Estimates, from a fitted model

# ML-estimated band gap [eV]; ML-estimated formation enthalpy [eV/atom]; ML-estimated Debye characteristic temperature [K]; ML-estimated thermal expansion coefficient [×10⁻⁶ K⁻¹]; ML-estimated bulk modulus K [GPa]
ZnHg3(OCl2)2: 2.79 -0.94 140 19.8 32.2
MnGeO2: 2.55 -1.71 380 9.3 72
CuGa0.1In0.9Te2 (copper gallium indium telluride): 1.02 -0.33 200 9.2 43.0
LiAlSi1.97Ge0.03O6: 8.27 -3.16 780 5.5 141
Rb0.96Cs0.04CeO2 (rubidium cesium cerium oxide): 3.13 -3.00 310 14.4 72
Mo0.98W0.02Cl3 (molybdenum tungsten chloride): 2.43 -1.17 200 22.2 19.3
NaNdTe2O6: 3.70 -2.01 280 17.7 46.9
K1.25Bi7.25Mn0.875Pb2.625Se15: 0.52 -0.47 170 16.2 40.1
CsSnBr0.49Cl2.51 (Pnma): 2.68 -1.58 160 26.7 17.9
EuCo3Fe4O12 (europium cobalt iron oxide): 1.18 -1.78 530 8.7 201
CaPd(SO3)2: 2.53 -1.73 290 15.5 37.0
TlI0.4Br2.6: 1.96 -0.55 100 36.7 15.9
Na2MnO3 (sodium manganese oxide): 1.92 -1.95 510 18.8 88
RbZn0.8Ca1.2BCl2O3 (R32): 6.63 -2.59 260 18.3 31.2
MoAg1.92Li0.08W2S10: 1.46 -0.49 200 14.3 34.1
Nb2MgSe6 (niobium magnesium selenide): 0.67 -0.98 220 13.5 45.3
Ge0.2Sn0.8S2 (P-3m1): 2.41 -0.48 220 11.3 24.3
Cu2Sn0.67Si0.33S3: 1.36 -0.47 300 9.7 75
ZnGeO3: 4.75 -1.94 490 8.2 195
AgGaSeTe (I-42d): 1.44 -0.41 190 7.8 46.1
Rb2SnHg3PbO8: 2.15 -1.14 200 14.4 62
PH4WIO6: 2.53 -1.48 250 18.1 24.5
Si2Rh0.005F0.995: 1.23 -1.13 420 12.4 43.7
Ca2ScOsO6 (calcium scandium osmium oxide): 1.37 -2.80 520 8.9 161
Na3Bi14Ru6O36 (sodium bismuth ruthenium oxide): 1.27 -1.30 280 12.3 79
HFeRh4O8: 1.30 -1.13 420 7.8 201
Ba6Na2B4MoO16: 3.36 -2.86 330 15.7 62
Sr2.63La0.18Ge0.82Sb2.37Se8: 1.05 -1.08 200 16.3 34.5
Mg0.02Zn0.98S4Ir2: 1.41 -0.59 300 7.1 124
Na2MgSn3S8 (sodium magnesium tin sulfide): 2.21 -0.89 250 17.0 37.6
Pr2EuNiO5: 1.71 -3.11 360 11.1 127
Cu0.635In0.0372Sc0.5828Se0.375S2: 1.25 -1.02 310 12.0 62